Surrogate-model predictions

hafnium orthosilicate in I41/amd, complex of a substitutional zirconium impurity at the hafnium site and a substitutional sodium impurity at the silicon site; estimated HSE06 hybrid DFT; E_bind (neutral pair from neutral constituents, positive if bound) 0.34 eV
corundum (aluminium oxide), complex of a substitutional rhenium impurity at the aluminum site and a substitutional calcium impurity at the aluminum site; ML-estimated HSE06 hybrid DFT; E_bind (Ca_Al (q = -1) + Re_Al (q = +2) -> (Ca_Al-Re_Al) (q = +1), positive if bound) 1.07 eV
α-quartz silicon dioxide, complex of beryllium at an interstitial site and a substitutional zirconium impurity at the silicon site; ML-estimated HSE06 hybrid DFT; E_bind (Zr_Si (q = 0) + Be_i (q = +2) -> (Zr_Si-Be_i) (q = +2), positive if bound) 0.39 eV
hexagonal gallium(III) nitride, complex of a missing gallium atom and a substitutional strontium impurity at the gallium site; surrogate HSE06 hybrid DFT; E_bind (Fermi energy at the conduction band edge, positive if bound) -0.55 eV
bixbyite In2O3 in Ia-3, Na on In's site next to a vacancy of O; ML-HSE06 hybrid DFT; E_bind (Na_In (q = -1) + v_O (q = +2) -> (Na_In-v_O) (q = +1), positive if bound) 1.51 eV
beta-silicon nitride, complex of a substitutional niobium impurity at the silicon site and a substitutional cadmium impurity at the silicon site; ML-HSE06 hybrid DFT (remark: shallow levels aren't counted); (0/−) charge transition level above the VBM 1.07 eV
magnesia in Fm-3m, complex of a substitutional scandium impurity at the magnesium site and a substitutional gallium impurity at the magnesium site; ML-HSE06 hybrid DFT (remark: shallow levels aren't counted); (2+/0) charge transition level above the VBM 5.14 eV
AlAs in F-43m, Ga migration by the vacancy mechanism, zinc-blende, on As's site, paired with a vacancy of As, charge -1; ML-r2SCAN meta-GGA; migration barrier 2.59 eV
zinc-blende ZnSe, interstitial arsenic diffusion, q = -1; ML-r2SCAN meta-GGA; migration barrier 0.71 eV
C-type scandium(III) oxide, complex of a substitutional nitrogen impurity at the oxygen site and a substitutional carbon impurity at the oxygen site; ML-predicted HSE06 hybrid DFT (remark: shallow levels aren't counted); (5+/3+) charge transition level below the CBM 3.42 eV
hexagonal boron nitride, interstitial cobalt diffusion, q = +1; ML-estimated HSE06 hybrid DFT; migration barrier 0.24 eV
rock-salt tantalum monocarbide, migration of the Pd_Ta–v_Ta pair; ML-predicted r2SCAN meta-GGA; migration barrier 4.28 eV